Surrogate-model predictions for known or invented materials (not calculations):

Formula  Symmetry  System  Method  Remark  Result
bcc chromium  -  dilute-limit Pd incorporation  ML-r2SCAN  -  solution enthalpy referenced to the pure solute element 0.51 eV
GaSi2Ge2Pt18Rh  Pmn21  -  ML-LDA  -  shear modulus μ 65 GPa
orthorhombic ZnAlF5 (010)  C2221  from the bulk band edges  ML-HSE06  -  ionization energy 11.21 eV
double-layer NbSeCl2  -  -  ML-r2SCAN+rVV10  this method failed a lab check  W_sep 0.240 J/m^2
orthorhombic RbTiF4  Pbcn  -  ML-r2SCAN+U and HSE06  -  optical dielectric constant 2.12
orthorhombic CoAg2 (311)  Cmmm  -  ML-RPBE  -  DFT (RPBE) adsorption energy for H* -0.05 eV
AuTiIr2Ga  I-4m2  -  ML-r2SCAN  -  predicted electronic band gap 0.00 eV
orthorhombic Pd3Cu3Al2  Pmmm  -  ML-r2SCAN  -  predicted electronic band gap 0.00 eV
orthorhombic RbPrF4  Pnma  -  ML-HSE06  -  optical dielectric constant 2.28
orthorhombic Li3YHf2Mg3S12  Imma  -  ML-r2SCAN+rVV10  -  electron effective mass m* 0.79 m_e
monolayer WS2 on Ru(11-20)  -  -  ML-r2SCAN+rVV10  -  work of adhesion W_adh for rigid separation 1.78 J/m^2
SnO2-Al2O3 glass (molar ratio 78.8:21.2)  -  -  ML-r2SCAN+rVV10  a learned potential made the glass  E-modulus 144 GPa
Al2Sn(BO3)2F2  I41/amd  Si on B's site  ML-r2SCAN with HSE06 band edges  further charges may be stable  E(+1/0) - E_VBM 2.41 eV
orthorhombic CaSr4O6 (310)  Cmcm  -  ML-RPBE  -  DFT (RPBE) adsorption energy for H* -1.11 eV
Sn(100) on Si3N4(10−10) (β-silicon nitride structure)  -  -  ML-r2SCAN+rVV10  this method failed a lab check  ideal work of separation 1.37 J/m^2
monolayer BiOI on Au(100)  -  -  ML-r2SCAN+rVV10  -  work of adhesion W_adh for rigid separation 0.48 J/m^2
monoclinic Sc5Cu2Ga5  C2/m  -  ML-r2SCAN  -  predicted electronic band gap 0.00 eV
Zr3In/CdZnTe2 (001)  -  -  ML-r2SCAN with HSE06 band edges  this method failed a lab check  ΦBn 0.63 eV
cubic Rb2LiYH6  Fm-3m  -  ML-HSE06  -  predicted electronic band gap 3.72 eV
Im-3m W(110) on Cmc21 Ag2GeS3(100)  -  -  ML-r2SCAN+rVV10 with HSE06 band edges  this method failed a lab check  ΦBn 0.73 eV
junction between AlP0.4375As0.5625 and GaP0.875As0.125 (substrate: GaAs(001))  -  -  ML-HSE06+SOC  this method failed a lab check  conduction band step from AlAs0.5625P0.4375 to GaAs0.125P0.875 0.18 eV
triclinic Ca3Co3Ge2As6P4  P-1  -  ML-r2SCAN  -  mean linear CTE at room temperature 11.0 ppm/°C
hexagonal manganese ditelluride  P63/mmc  -  ML-r2SCAN+rVV10  without LO-TO splitting  maximum zone-center phonon frequency (no LO-TO splitting) 231 cm⁻¹
In (101)/monolayer MoS2 junction  -  -  ML-r2SCAN+rVV10 with HSE06 band edges  this method failed a lab check  ΦBn 0.24 eV